Machine-learning estimates, not calculations

| Compound | Method | Remark | Result |
|---|---|---|---|
| Co(0001)/LiGaO2(010) (β-NaFeO2 structure) | ML-estimated r2SCAN+rVV10 | this method failed a lab check: a work of adhesion's change between two substrates | interface separation energy 1.67 J/m^2 |
| Fm-3m Cu(100) on Fm-3m BaSe(100) | ML-estimated r2SCAN+rVV10 | this method failed a lab check: work of separation | work of separation per unit area 0.91 J/m^2 |
| CoSn(10-10) on Ca3VN3(010) | ML-estimated r2SCAN+rVV10 | this method failed a lab check: work of separation | work of separation per unit area 1.52 J/m^2 |
| Fddd Ag2SeO4(011) on Fm-3m SrF2(110) | ML-estimated r2SCAN+rVV10 | - | work of separation per unit area 0.8 J/m^2 |
| Zn(0001)/Cu2O(111) (cuprite structure) | ML-estimated r2SCAN+rVV10 | this method failed a lab check: a work of adhesion's change between two substrates | interface separation energy 1.3 J/m^2 |
| Pm-3m NdCd(100) on F-43m GaP(100) | ML-estimated r2SCAN+rVV10 | this method failed a lab check: work of separation | work of separation per unit area 3.46 J/m^2 |
| Pm-3m RbCaF3(110) on C2/m In2Ge2O7(010) | ML-estimated r2SCAN+rVV10 | - | work of separation per unit area 1.14 J/m^2 |
| C2/m Ni3Sn4(001) on P-3m1 SiTe2(0001) | ML-estimated r2SCAN+rVV10 | - | work of separation per unit area 0.99 J/m^2 |
| Im-3m K(110) on Cmcm BaPd(010) | ML-estimated r2SCAN+rVV10 | - | work of separation per unit area 0.39 J/m^2 |
| Cu(110) on t-ZrO2(101) | ML-estimated r2SCAN+rVV10 | this method failed a lab check: work of separation | work of separation per unit area 1.16 J/m^2 |
| F-43m YNiSb(110) on P42/mnm ZnF2(100) | ML-estimated r2SCAN+rVV10 | - | work of separation per unit area 1.62 J/m^2 |
| P63/mmc Zn(0001) on P63/mmc Ru(10-10) | ML-estimated r2SCAN+rVV10 | - | work of separation per unit area 3.83 J/m^2 |
| Im-3m Ta(110) on Pm-3m YbPd(111) | ML-estimated r2SCAN+rVV10 | - | work of separation per unit area 3.58 J/m^2 |
| Pb(111) on Y-ended YB2(0001) (aluminium diboride structure) | ML-estimated r2SCAN+rVV10 | this method has passed no lab check, and failed one on pairs that react | interface separation energy 1.77 J/m^2 |
| RuAl(110)/Zr-terminated Zr2SnC(0001) (211 MAX structure) | ML-estimated r2SCAN+rVV10 | this method has passed no lab check, and failed one on pairs that react | interface separation energy 4.54 J/m^2 |
| Rh(001)/MgAl2O4(001) (spinel structure) | ML-estimated r2SCAN+rVV10 | this method failed a lab check: a work of adhesion's change between two substrates | interface separation energy 1.21 J/m^2 |
| Ti5Si3(0001) on Ho(10-11) | ML-estimated r2SCAN+rVV10 | - | work of separation per unit area 3 J/m^2 |
| TaMoN(001) on NbRu(111) | ML-estimated r2SCAN+rVV10 | - | work of separation per unit area 2.79 J/m^2 |
| Pa-3 CuS2(100) on P4/nmm PbClF(001) | ML-estimated r2SCAN+rVV10 | this method failed a lab check: work of separation | work of separation per unit area 0.46 J/m^2 |
| P4/mcc TaTe4(110) on I4/mmm Bi2O2Se(101) | ML-estimated r2SCAN+rVV10 | this method failed a lab check: work of separation | work of separation per unit area 0.25 J/m^2 |
| In(001) on TiSe(10-10) | ML-estimated r2SCAN+rVV10 | - | work of separation per unit area 0.95 J/m^2 |
| Cu2GeTe3(010) on CsPbCl3(100) | ML-estimated r2SCAN+rVV10 | this method failed a lab check: work of separation | work of separation per unit area 0.37 J/m^2 |
| Ag(111) on TaN(10-11) [P-6m2] | ML-estimated r2SCAN+rVV10 | - | work of separation per unit area 2.87 J/m^2 |
| P4/mmm CoPt(101) on I4/mmm In(001) | ML-estimated r2SCAN+rVV10 | - | work of separation per unit area 2.45 J/m^2 |
| TiGe2(010) on VTc(111) | ML-estimated r2SCAN+rVV10 | - | work of separation per unit area 4.32 J/m^2 |
| PtO2(110) on BaHCl(001) | ML-estimated r2SCAN+rVV10 | - | work of separation per unit area 0.96 J/m^2 |
| RuB2(100) on RbTbSe2(0001) | ML-estimated r2SCAN+rVV10 | this method failed a lab check: work of separation | work of separation per unit area 0.51 J/m^2 |
| I4/mcm Co2B(101) on C2/m CuAl(10-1) | ML-estimated r2SCAN+rVV10 | - | work of separation per unit area 4.03 J/m^2 |
| LaMg3(110) on Cs2TeBr6(100) | ML-estimated r2SCAN+rVV10 | this method failed a lab check: work of separation | work of separation per unit area 0.6 J/m^2 |
| Pm-3m TmMg(110) on I4/m Ti5Te4(110) | ML-estimated r2SCAN+rVV10 | - | work of separation per unit area 1.55 J/m^2 |
| P63/mmc PtSn(10-11) on I4/mmm NbGa3(101) | ML-estimated r2SCAN+rVV10 | - | work of separation per unit area 2.68 J/m^2 |
| Ru(10-10) on NiF2(110) | ML-estimated r2SCAN+rVV10 | this method failed a lab check: work of separation | work of separation per unit area 1.23 J/m^2 |